Surrogate-model predictions

tetragonal SrTiO3 in I4/mcm, 1NN complex of Mg occupying one Ti site with Cu substituting for Ti; ML-estimated HSE06; reaction energy gain for Cu_Ti(-3) + Mg_Ti(-2) → Cu_Ti–Mg_Ti(-5): -0.36 eV
c-BN, nearest-neighbor pair of La on the B site and C replacing a N atom; estimated HSE06; binding energy (positive if they attract) (between neutral defects): 1.03 eV
β-Si3N4, Li at a site normally held by Si adjacent to the H interstitial; estimated HSE06; binding energy with the Fermi level at the valence band's top: 1.07 eV
4H-SiC in P63mc, Ge on C's site next to Ti on Si's site; ML-HSE06; binding energy for all-neutral constituents: 0.27 eV
β-Ga2O3, extra, interstitial N atom beside Mo substituting for Ga; estimated HSE06; binding energy when E_F lies at mid-gap: 0.67 eV
monoclinic HfO2, As on Hf's site next to In on Hf's site; ML-predicted HSE06; energy released by the reaction As_Hf(+1) + In_Hf(-1) → As_Hf–In_Hf(0): 0.43 eV
wurtzite GaN, La_Ga-S_N complex; ML-predicted HSE06; binding energy (positive if they attract) (La_Ga(0) + S_N(+1) → La_Ga–S_N(+1)): -0.11 eV
corundum (Al2O3), Ga_Al-Sn_Al pair; ML-estimated HSE06; neutral complex dissociation energy: 0.03 eV
alpha-quartz SiO2 in P3221, C on Si's site next to Li on Si's site; ML-HSE06; pair binding energy (C_Si(0) + Li_Si(0) → C_Si–Li_Si(0)): 1.6 eV
cubic ZnTe, Ga_Zn-N_i pair; surrogate HSE06; binding energy at E_F = mid-gap: 0.71 eV
Hf0.5Zr0.5O2 in hafnia's polar orthorhombic form, with Hf and Zr in alternate (001) planes, Al on Hf's site next to interstitial Cr; ML-estimated HSE06; E_B (neutral): 3.72 eV
hafnon, HfSiO4, Mo substituting for Hf adjacent to a vacancy on the O sublattice; ML-estimated HSE06; charge-conserving binding energy for Mo_Hf(0) + v_O(0) → Mo_Hf–v_O(0): 0.9 eV
bixbyite In2O3, Cl_O-Ti_In complex; ML-HSE06; equilibrium binding energy at the host's own trapped hole's level: -0.38 eV
cubic diamond (C), interstitial H in the first coordination shell of one Cu atom in an interstitial position; ML-estimated HSE06; charge-conserving binding energy for Cu_i(0) + H_i(0) → Cu_i–H_i(0): 2.52 eV
wurtzite AlN in P63mc, Ca replacing an Al atom paired with Fe at an Al site; ML-predicted HSE06; binding energy (positive if they attract) (Ca_Al(-1) + Fe_Al(-1) → Ca_Al–Fe_Al(-2)): -0.43 eV
c-Si, Fe atom at an interstitial site beside As on the Si site; ML-predicted HSE06; binding energy of the complex formed via As_Si(+1) + Fe_i(0) + e⁻ → As_Si–Fe_i(0): 0.09 eV
diamond-cubic Ge in Fd-3m, complex of Pd in place of one Ge atom and an O_i interstitial; ML-HSE06; binding energy for all-neutral constituents: 0.54 eV
m-ZrO2, Ba_Zr substitutional defect adjacent to the Ti-on-Zr substitution; ML-HSE06; association energy for Ba_Zr(-2) + Ti_Zr(-1) → Ba_Zr–Ti_Zr(-3): 0 eV
InGaZnO4 in P2/m, complex of Ga in place of one Zn atom and a Mn_i interstitial, an ordered alloy; surrogate HSE06; binding energy of the pair in charge state +2: -0.34 eV
rutile TiO2, Ga on the Ti site next to substitutional Se on the O sublattice; surrogate HSE06; binding energy (positive if they attract) (between neutral defects): 1 eV
2H-WS2, Y replacing a W atom beside Ga at a S site; estimated HSE06; equilibrium binding energy at the conduction band's bottom: -0.76 eV
zinc-blende SiGe in F-43m, complex of Sn on the Ge site and interstitial Be, an ordered alloy; estimated HSE06; energy released by the reaction Sn_Ge(0) + Be_i(+2) → Sn_Ge–Be_i(+2): 0.1 eV
hexagonal La2O3 in P-3m1, C_La substitution paired with an extra, interstitial Na atom; estimated HSE06; association energy for C_La(+4) + Na_i(+1) → C_La–Na_i(+5): 0.21 eV
CaF2 in Fm-3m, S on F's site next to interstitial Be; estimated HSE06; complex binding energy, S_F(+1) + Be_i(+2) → S_F–Be_i(+3): -0.34 eV